SrZrSiO5 [C2/c], (130) surface, from the bulk band edges | ML-HSE06 | ionization energy 7.79 eV
Sr$_4$GeSe$_5$(110) surface [I4], from the bulk band edges | ML-r²SCAN+rVV10 | ionization energy 4.92 eV
Sr$_4$Ti$_2$SiHg$_2$O$_{12}$(012) surface [P$\bar{1}$], from the bulk band edges | ML-HSE06 | ionization energy 6.47 eV
germanium diarsenide(103) surface [P$\bar{4}$2$_1$m], from the bulk band edges | ML-HSE06 | ionization energy 5.31 eV
C$_{22}$H$_{32}$N$_4$O$_4$(010) surface [P$\bar{1}$], from the bulk band edges | ML-HSE06 | ionization energy 5.77 eV
ordered Cd$_{0.2}$Zn$_{0.8}$Te(001) surface [I$\bar{4}$m2], from the bulk band edges | ML-r²SCAN+rVV10 | ionization energy 5.07 eV
Rb$_2$SnCl$_4$F$_2$(100) surface [C2/m], from the bulk band edges | ML-r²SCAN+rVV10 | ionization energy 7.03 eV
InBiSe$_2$S$_6$(101) surface [P$\bar{1}$], from the bulk band edges | ML-r²SCAN+rVV10 | ionization energy 5.86 eV
C$_4$H$_{14}$F$_2$Te$_2$O$_{10}$P$_2$Zr$_2$(100) surface [P$\bar{1}$], from the bulk band edges | ML-r²SCAN+rVV10 | ionization energy 6.54 eV
Cu2CdSnS4 [Pna21], (100) surface, from the bulk band edges | ML-HSE06 | ionization energy 5.85 eV
CuZn$_2$GaSe$_4$(213) surface [I$\bar{4}$], from the bulk band edges | ML-r²SCAN+rVV10 | ionization energy 5.27 eV
ScPSe$_3$(10$\bar{2}$) surface [P2$_1$/m], from the bulk band edges | ML-HSE06 | ionization energy 5.80 eV
C$_{11}$H$_{13}$BrO(100) surface [P2$_1$], from the bulk band edges | ML-r²SCAN | ionization energy 5.44 eV
barium selenite(210) surface [P2$_1$/m], from the bulk band edges | ML-HSE06 | ionization energy 6.80 eV
O28H28Cu2I2N6S2 [P-1], (01-1) surface, from the bulk band edges | ML-r²SCAN+rVV10 | ionization energy 6.27 eV
Zn2GeAs4 [Pnma], (001) surface, from the bulk band edges | ML-HSE06 | ionization energy 5.00 eV
Y2(CO2)3 [C2/m], (100) surface, from the bulk band edges | ML-r²SCAN | ionization energy 6.39 eV
zinc molybdate(010) surface [P2/c], from the bulk band edges | ML-HSE06 | ionization energy 8.11 eV
CuMgVO$_4$(010) surface [Cmcm], from the bulk band edges | ML-HSE06 | ionization energy 6.79 eV
AcAlO3 [R-3c], (11-20) surface, from the bulk band edges | ML-r²SCAN | ionization energy 6.70 eV
YAuO$_3$(102) surface [Pbcm], from the bulk band edges | ML-r²SCAN | ionization energy 6.35 eV
SrAcAl$_3$O$_7$(010) surface [Cmm2], from the bulk band edges | ML-r²SCAN | ionization energy 5.78 eV
Ba$_4$Sn$_3$O$_{10}$(100) surface [I4/mmm], from the bulk band edges | ML-r²SCAN | ionization energy 4.89 eV
Ba$_4$CoTa$_{10}$O$_{30}$(010) surface [Imm2], from the bulk band edges | ML-HSE06 | ionization energy 7.24 eV
MgVO$_2$(104) surface [P4/mmm], from the bulk band edges | ML-HSE06 | ionization energy 2.72 eV
CuNbS$_2$(0001) surface [P6$_3$/mmc], from the bulk band edges | ML-r²SCAN | ionization energy 4.14 eV
KRbZn$_3$S$_4$O$_{12}$(010) surface [P$\bar{1}$], from the bulk band edges | ML-r²SCAN | ionization energy 6.36 eV
K3CuNiF7 [Pba2], (100) surface, from the bulk band edges | ML-r²SCAN+U | ionization energy 5.48 eV
germania(110) surface [I4$_1$/acd], from the bulk band edges | ML-r²SCAN+rVV10 | ionization energy 8.88 eV
Zn2Co3Sb10Te30 [P-1], (012) surface, from the bulk band edges | ML-HSE06 | ionization energy 5.13 eV
Li5NbO5 [Pbcm], (100) surface, from the bulk band edges | ML-r²SCAN | ionization energy 5.29 eV
Na$_2$LiP$_7$(011) surface [P$\bar{1}$], from the bulk band edges | ML-r²SCAN | ionization energy 4.43 eV